None of the values below was calculated or measured; each is a machine-learned estimate of what the named method would yield. Some random noise has been added.

With exchange and correlation described by ML-predicted HSE, the binding energy (positive if they attract) (between neutral defects) for a complex of a substitutional silver impurity and a substitutional boron impurity in diamond-cubic Ge is -0.05 eV.
ML-predicted HSE | the complex formed by substitutional Au and substitutional Ge in diamond cubic Si (Fd3̄m) | binding energy for neutral pair from neutral constituents (energy cost of separating the pair) | 0.3 eV
Applied to one C atom in an interstitial position trapped by a monovacancy with two Si substituted in its first shell in diamond-cubic Ge, ML-predicted HSE gives the capture energy (drop in energy on adding one neutral interstitial to the neutral cluster) as 5.5 eV.
With ML-predicted HSE, the binding energy (positive if they attract) (between neutral defects) for Nb on Ge's site next to interstitial Ru in diamond-cubic Ge (Fd-3m) is about 1.94 eV.
In the case of the (Al_{i}–Ta_{i}) defect complex in zinc blende Si0.5Ge0.5 (an ordered alloy), the E_b (energy released on pairing) for neutral defects from ML-predicted HSE is 0.9 eV.
When the manganese-oxygen pair (Mnᵢ–O_Ge) in germanium is treated with ML-predicted HSE, the association energy (energy cost of separating the pair) for neutral defects is 2.8 eV.
For the hydrogen-indium pair (Hᵢ–In_Ge) in Ge, the ML-predicted HSE association energy (> 0 is attractive) for neutral pair from neutral constituents is 1.5 eV.
The E$_{b}$ (neutral defects, positive means attraction) for the complex formed by Fe at the Ge position and Co at the Ge position in zinc-blende SiGe (ordered alloy structure), according to ML-predicted HSE, is 0.3 eV.
If ML-predicted HSE is used for Cr on Ge's site next to interstitial Hf in diamond-cubic Ge (Fd-3m), the resulting binding energy (positive if they attract) (between neutral defects) is 2.53 eV.
The binding energy Eb (positive if bound) for neutral defects obtained with ML-predicted HSE for an Au_i-Mn_i pair in zincblende Si0.5Ge0.5 (an ordered alloy) is 1.0 eV.
Density functional theory with ML-predicted HSE puts the binding energy (positive if they attract) (between neutral defects) for a vacancy of Ge next to Re on Ge's site in zinc-blende SiGe (F-43m, an ordered alloy) at -0.06 eV.
With the ML-predicted HSE functional, the stepwise interstitial binding energy for interstitial Pt added to the As4V cluster in silicon-I (remark: all defects neutral) works out to 2.3 eV.
Density functional theory with ML-predicted HSE puts the binding energy Eb (neutral defects, positive means attraction) for Ta_Si-Sn_Si in Si-I at about 0.55 eV.
For the association energy (positive if bound) for neutral pair from neutral constituents for the complex formed by a substitutional zirconium impurity and a sulfur interstitial defect in diamond cubic Si, the ML-predicted HSE value is 2.2 eV.
For the interstitial trapping energy (energy before capture minus energy after, neutral charge states throughout) of Co at an interstitial site bound to the S3V cluster in diamond-cubic Ge (Fd-3m), ML-predicted HSE yields 2.4 eV.
With exchange and correlation described by ML-predicted HSE, the pair binding energy for neutral pair from neutral constituents (positive = bound) for the Mo-Y pair (MoSi–YSi) in elemental silicon-I is 2.6 eV.
The ML-predicted HSE result for the binding energy E_b (neutral defects, positive means attraction) of a Fe–N defect pair (Feᵢ–N(Si)) in diamond cubic Si is about 1.7 eV.
